Values estimated by a neural network for known or invented materials (not simulated directly)

When a BaTi0.25Hf0.75O3/BaGe0.25Sn0.75O3 heterostructure grown on K0.5Ag0.5NbO3(001) is calculated with an ML model of a dielectric-dependent hybrid with spin–orbit coupling (remark: this method failed a lab check), the conduction band step from BaHf0.75Ti0.25O3 to BaSn0.75Ge0.25O3 is -1.88 eV.
We ran an ML model of a dielectric-dependent hybrid with spin–orbit coupling on a Sr0.5Pb0.5Zr0.75Hf0.25O3/BiLuO3 heterostructure grown on LaScO3(001) (remark: this method failed a lab check) and found that its conduction band step from Sr0.5Pb0.5Zr0.75Hf0.25O3 to BiLuO3 is -0.39 eV.
When a β-AlGa0.5In0.5O3/β-Al0.5In0.25Ga1.25O3 heterostructure grown on β-Al0.25Ga1.75O3(001) is calculated with an ML model of a dielectric-dependent hybrid with spin–orbit coupling (remark: this method failed a lab check), the conduction band step from β-AlIn0.5Ga0.5O3 to β-Al0.5In0.25Ga1.25O3 is 0.09 eV.
When a Sr0.5Ba0.5HfO3/KNb0.25Ta0.75O3 heterostructure grown on Ba0.5Sr0.5TiO3(001) is calculated with an ML model of a dielectric-dependent hybrid with spin–orbit coupling (remark: this method failed a lab check), the conduction band step from Ba0.5Sr0.5HfO3 to KTa0.75Nb0.25O3 is -2.28 eV.